Au2Bi2Se (C2/m) by ML-r2SCAN+rVV10 → sunlight absorbed by an opaque piece 42.1 %
Pd6Ba2As3 (P-62m) by ML-r²SCAN → sunlight absorbed by an opaque piece 49.1 %
W4VTa (P4/mmm) by ML-r²SCAN → sunlight absorbed by an opaque piece 36.9 %
Ir2RbAs2 (I4/mmm) by ML-r²SCAN → sunlight absorbed by an opaque piece 61.9 %